Rough figures, taken from calculations and perturbed at random.

We report the approximate r²SCAN+rVV10 with HSE06 band edges valence offset (film less substrate) for cubic GaSb(110) deposited on cubic SnTe(110) as -0.27 eV.
We consider a FeNb electrode on amorphous ZrO2 (remark: a learned potential made the glass), for which the approximate r2SCAN unrelaxed work of separation is 3.19 J/m².
Property: metastable transition level above valence band (+1/0); system: B on Ga's site next to C on N's site in wurtzite GaN (P63mc); approximate r2SCAN value: about -0.30 eV.
The approximate PBE0 data give the binding energy (positive if they attract) (La_Zr(-1) + N_O(+1) → La_Zr–N_O(0)) for the (La_{Zr}–N_{O}) defect complex in monoclinic O2Zr (P21/c) as about 0.73 eV.
In this work, the binding energy (positive if they attract) (between neutral defects) for the (B_{Ga}–S_{N}) defect complex in wurtzite GaN (P63mc) at the approximate HSE06 level is 1.2 eV.
In the approximate r2SCAN description of Cu_i at the AlAs/GaAs(001) heterointerface (1.56×10¹⁴ per cm²), the partition energy (inside AlAs less inside GaAs) is about -0.1 eV.
Using approximate r2SCAN, we find that the segregation energy (from the interior of Al0.25Ga0.75N) for Cu_i at the Al0.25Ga0.75N/GaN(0001) heterointerface (2.85×10¹⁴ per cm²) is -0.04 eV.
Next is N migration by the vacancy mechanism in LiTaO3 (R3c, rhombohedral, on O's site, paired with a vacancy of O, charge +1), where approximate HSE06 puts the migration barrier (within the (0 0 1) plane) at about 2.10 eV.
We consider an YOBr/In2Se3-oct van der Waals heterostructure (remark: this method failed a lab check: barrier for holes), for which the approximate r²SCAN+rVV10 with HSE06 band edges hole barrier from the lower sheet into the upper is about 1.82 eV.
The approximate HSE06 functional places the transition level above valence band (-2/-3) for the (C_{Al}–Zn_{Al}) defect complex in alpha-Al2O3 (remark: C_Al–Zn_Al(-3) has rearranged away from the named sites; the host may rearrange around C_Al–Zn_Al(-3)) at 5.85 eV.
Approximate HSE06 | the (N_{O}–Si_{Hf}) defect complex in HfO4Si (I41/amd) | binding energy (positive if they attract) (between neutral defects) | about 0.88 eV
The approximate r²SCAN+rVV10 with HSE06 band edges hole barrier for C2/m TaTe2(20-1) on I-42m Cu2WS4(001) (remark: this method failed a lab check: a barrier's change between two metals on one substrate) is about 1.43 eV.
Question: For the (Al_{Hf}–Sr_{Hf}) defect complex in ferroelectric orthorhombic HfO2 (remark: the host may rearrange around Al_Hf–Sr_Hf(+3); the host may rearrange around Al_Hf(+1); the host may rearrange around Sr_Hf(+2)), what is the binding energy (positive if they attract) (Al_Hf(+1) + Sr_Hf(+2) → Al_Hf–Sr_Hf(+3)) in approximate PBE0? Answer: about 1.07 eV.
Next is the In_Si point defect in layer 1 of Si0.5Ge0.5/a-Ti0.62(Si,Ge)0.38 interface sample 3 (site 1, coordination environment: 3 Ti, 2 Ge, 1 Si), where approximate r²SCAN (VASP, relaxed) puts the shift of the electron barrier at about 0.05 eV.
Checked the approximate r2SCAN partition energy (inside Si0.5Ge0.5 less inside Ge) for Cu_i at the Si0.5Ge0.5/Ge(001) heterointerface (1.55×10¹⁴ per cm²) (remark: another sort of site lies lower; the alloy is an ordered stand-in) and got about -0.4 eV.
The approximate r2SCAN value of the segregation energy per defect for a Σ5(310) grain boundary in Cu with C at interstitial site 1, substitutional O at the expanded site and a vacancy at the compressed site is -0.48 eV.
What does approximate r2SCAN give for the segregation energy at the deepest site of Ti with Re in solid solution (750 K)? about -0.6 eV.
We consider the (Y_{Zr}–Y_{Zr}) defect complex in baddeleyite (O2Zr), for which the approximate HSE06 metastable transition level below conduction band (-1/-2) is about 4.58 eV.
